Surrogate-model predictions

ML-estimated r²SCAN+rVV10 gives a film of rhombohedral PdCoO2(0001) on tetragonal ZrO2(101) (remark: this method failed a lab check: work of separation) an interface separation energy of 2.3 J/m².
ML-estimated r²SCAN+rVV10 gives a film of TaN(10-10) [P-6m2] on cubic SrMg(110) an interface separation energy of 1.9 J/m².
ML-estimated r²SCAN+rVV10 gives Pm-3m YB6(110) on P63/mmc InGaO3(11-20) (remark: this method failed a lab check: work of separation) an interface separation energy of 2.5 J/m².
ML-estimated r²SCAN+rVV10 gives a film of tetragonal Ca3BN3(110) on monoclinic Ta2O5(100) an interface separation energy of 1.5 J/m².